Estimates, from a fitted model

For each compound: ML-estimated band gap [eV]; ML-estimated formation enthalpy [eV/atom]; ML-estimated average atomic volume [Å^3]
Sn0.49TePb0.51 = 0.06, -0.34, 32.4
Li2ZnP4O12 = 7.44, -2.47, 11.32
LiGa0.01Al0.99S2 = 4.79, -1.50, 19.74
Fe3BPO7 = 3.12, -2.09, 10.87
GaC0.02N0.98 = 3.29, -0.72, 11.43
La2ScPO7 = 5.71, -3.64, 13.42
NaCdSI = 3.06, -1.03, 28.0
Lu2NiGeO6 = 3.74, -2.82, 11.02